A fitted model's guesses for possibly hypothetical materials.

We ran ML-DFT (r2SCAN) on La2Pd3PtSc2Sn (F-43m) and found that its bulk modulus B is 98 GPa.
We ran ML-r²SCAN+rVV10 on P2PdRb2 (Cmcm) and found that its predicted electronic band gap is 1.14 eV.
We ran ML-r²SCAN+rVV10 on the RuB2(110) (ruthenium diboride type)/Pt(111) interface (remark: this method failed a lab check) and found that its reversible work per unit area to separate the interface into two free surfaces is 4.22 J m⁻².
When Mg20S6Se15Zn (I4/mmm) is calculated with ML-r²SCAN+rVV10, the static εr is 17.9.
When N on O's site in Au2(SeO3)2(SeO4) (Cmc21) is calculated with an ML model of the study of a defect (r²SCAN+rVV10, against HSE06's band edges) (remark: further charges may be stable), the defect formation enthalpy at mid-gap EF under the growth conditions most favourable to the defect is 3.41 eV.
When amorphous Hf48Al44Ti8 oxide is calculated with ML-r²SCAN+rVV10 (remark: a learned potential made the glass), the energy of formation from the elements is -3.49 eV atom⁻¹.
When Sr2Ag2PoSeF2 (P21/c) is calculated with ML-DFT (r2SCAN), the electronic contribution to the dielectric constant is 6.07.
We ran ML-r²SCAN+rVV10 with HSE06 band edges on a film of Fm-3m Al(100) on P4/nmm LaSF(001) (remark: this method failed a lab check) and found that its n-type SBH is -0.23 eV.
We ran ML-r²SCAN+rVV10 on Ga15Si7Te78 glass (remark: a learned potential made the glass) and found that its energy of formation from the elements is -0.06 eV atom⁻¹.
We ran ML-r²SCAN+U on Ca3MnO5 (I4/mcm) and found that its hole eff. mass is 3.8 m₀.
We ran ML-DFT (r2SCAN) on a (001)-oriented surface of CO3Rb (C2/c) (from the bulk band edges) and found that its ionization energy is 5.91 eV.
We ran ML-HSE06 with spin–orbit coupling on the InxAl1−xP (x = 0.625)/InAs1−xPx (x = 0.75) heterojunction on a (001) GaP substrate (remark: this method failed a lab check) and found that its electron barrier from In0.625Al0.375P into InAs0.25P0.75 is -0.34 eV.
We ran ML-DFT (LDA) on a (001)-oriented surface of GeTi (P-1) and found that its surface formation energy is 1.52 J m⁻².
When a (001)-oriented surface of BeCuTe3Zn (Cm) is calculated with ML-r²SCAN+rVV10, the E_vac − EF is 5.49 eV.
We ran ML-DFT (r2SCAN) on Al2Ga2Hf9Ni (Pc) and found that its bulk modulus B is 125 GPa.
When LaTe in contact with 4H-SiC(000-1) is calculated with ML-r²SCAN with HSE06 band edges (remark: this method failed a lab check), the n-type SBH is 2.61 eV.
We ran ML-DFT (r2SCAN) on C4HgMnSb4Se4 (I-4) and found that its average electron effective mass is 0.46 m₀.
We ran ML-DFT (r2SCAN) on amorphous Sb55La38Ta7 oxynitride with 40% N (remark: a learned potential made the glass) and found that its form. energy is -1.81 eV atom⁻¹.
We ran ML-DFT (r2SCAN) on AcBaP4Re (P21/m) and found that its hole eff. mass is 0.99 m₀.
We ran ML-hybrid DFT (HSE06) on Sr12Ta4As12SO3 (P21) and found that its predicted electronic band gap is 1.64 eV.
When Li4SnOsO6 (C2) is calculated with ML-DFT (r2SCAN) (remark: without LO-TO splitting), the ω_max(Γ) is 666 cm-1.
We ran ML-hybrid DFT (HSE06) on Si0.43Y0.3La0.27O1.715 glass (remark: a learned potential made the glass) and found that its predicted gap with tail states is 5.66 eV.
When H0.59B0.23Si0.18 glass (density 1.477 g/cm³) is calculated with ML-r²SCAN+rVV10 (remark: a learned potential made the glass), the elastic modulus (E) is 32.7 GPa.
We ran ML-DFT (r2SCAN) on C6UY6 (P1) and found that its modulus of elasticity in shear is 55 GPa.
We ran an ML model of a dielectric-dependent hybrid with spin–orbit coupling on the β-(AlxGa1−x)2O3 (x = 0.375)/β-(InxGa1−x)2O3 (x = 0.125) heterojunction on a (010) β-Al1.5Ga0.5O3 substrate (remark: this method failed a lab check) and found that its electron barrier from β-Al0.75Ga1.25O3 into β-In0.25Ga1.75O3 is -1.15 eV.
When the (51-2) surface of Tb6HfReB7Pt7 (Cm) is calculated with ML-DFT (r2SCAN), the surface formation energy is 1.73 J m⁻².
We ran ML-DFT (r2SCAN) on ordered RuSb1.5As0.5 (Pm) (remark: without LO-TO splitting) and found that its ω_max(Γ) is 275 cm-1.
We ran ML-hybrid DFT (HSE06) on amorphous Ge21Ga79 (remark: a learned potential made the glass) and found that its predicted bandgap without tail states is 1.87 eV.
We ran ML-r²SCAN+rVV10 with HSE06 band edges on the AlF3(11−20) (rhombohedral trifluoride type)/Ti(0001) interface and found that its n-type SBH is 3.15 eV.
We ran an ML model of the study of adsorption in HSE06+D4 (starting from r²SCAN's structures) on a (11-20)-oriented surface of Mg2Na3NpS6 (P63mc) and found that its N adsorption energy (HSE06+D4) is 1.74 eV.
When hexagonal perovskite BaLa4O15Ti4 is calculated with ML-DFT (r2SCAN), the static εr is 84.
When CHf4InNTe (P-6m2) is calculated with ML-DFT (r2SCAN), the intrinsic resistivity at 300 K is 30.9 μΩ·cm.